Output of a DFT surrogate for possibly hypothetical materials (not first-principles results):

[ML-r2SCAN meta-GGA] tetragonal Zn14Ga3Ir3 (116) surface in No. 107: work function Φ = 4.4 eV
[ML-PBE0] trigonal actinium sesquioxide in No. 164: ε∞ = 4.0
[ML-HSE06 hybrid DFT] triclinic ordered Hf0.25Zr0.75O2 in No. 1, Nb replacing Zr (remark: further charges may be stable): charge-state transition level (0/-) referenced to the VBM = 4.2 eV
[ML-r²SCAN and r²SCAN+rVV10] cubic BaCeAsP in No. 216: ε∞ = 15
[ML-r²SCAN+rVV10 with HSE06 band edges] tetragonal ordered In0.5Ga0.5As in No. 115, Pt replacing Ga (remark: further charges may be stable): charge-state transition level (0/-) referenced to the VBM = 0.4 eV
[ML-r2SCAN meta-GGA] monoclinic CsHB2P2O9 in No. 14: predicted band-gap energy = 6.7 eV
[ML-HSE06 hybrid DFT] monoclinic AgScO(SO4) in No. 15, (100) face, from the bulk band edges: ionisation energy = 7.2 eV
[ML-r2SCAN meta-GGA] monoclinic MgSc3Hf2N6 (111) surface in No. 12: surface energy γ = 2.0 J m⁻²